Machine-learning estimates for possibly hypothetical materials (not first-principles results):

When In₀.₂₅Al₀.₇₅Sb/In₀.₈₇₅Al₀.₁₂₅As (substrate: InAs(001)) is calculated with ML-HSE06+SOC (remark: this method failed a lab check), the Ec(In₀.₈₇₅Al₀.₁₂₅As) - Ec(In₀.₂₅Al₀.₇₅Sb) is -1.19 eV.
When CdMgF₄ (#14) is calculated with ML-r²SCAN, the compression modulus is 90 GPa.
We ran ML-r²SCAN on Sr₃CoCu₂ (#123) and found that its predicted electronic band gap is 0.00 eV.
When Ba₂VNbO₅N (#129) is calculated with ML-r²SCAN, the compression modulus is 171 GPa.
We ran ML-HSE06+SOC on In₀.₄₃₇₅Al₀.₅₆₂₅As₀.₂₅P₀.₇₅/GaP (substrate: GaAs(110)) (remark: this method failed a lab check) and found that its Ev(In₀.₄₃₇₅Al₀.₅₆₂₅As₀.₂₅P₀.₇₅) - Ev(GaP) is -0.25 eV.
We ran ML-r²SCAN on LaAl₂C₂ (#164) and found that its αV/3 at 300 K is 7.5 ppm/K.
We ran ML-HSE06+SOC on Zn₀.₃₁₂₅Mg₀.₆₈₇₅S₀.₉₃₇₅Te₀.₀₆₂₅/Al₀.₁₂₅Ga₀.₈₇₅As₀.₂₅P₀.₇₅ (substrate: GaAs(001)) (remark: this method failed a lab check) and found that its Ec(Al₀.₁₂₅Ga₀.₈₇₅As₀.₂₅P₀.₇₅) - Ec(Zn₀.₃₁₂₅Mg₀.₆₈₇₅S₀.₉₃₇₅Te₀.₀₆₂₅) is -0.20 eV.
We ran ML-r²SCAN and r²SCAN+rVV10 on Ba₄BiAsO (#107) and found that its ε∞ is 8.1.
We ran ML-r²SCAN+rVV10 with HSE06 band edges on rhombohedral RbHoO₂(101̄1) deposited on tetragonal PbTiO₃(210) (remark: 4f levels left out) and found that its Ev(RbHoO₂) - Ev(PbTiO₃) is -1.24 eV.
When trigonal NiTe₂(0001) on a cubic Ag₂O(100) substrate is calculated with ML-r²SCAN+rVV10 with HSE06 band edges (remark: this method failed a lab check), the n-SBH is 0.24 eV.
When CaHfSn₂ (#63) is calculated with ML-r²SCAN, the predicted electronic band gap is 0.00 eV.
We ran ML-r²SCAN on LaMgAg (P-62m) and found that its shear modulus is 15.5 GPa.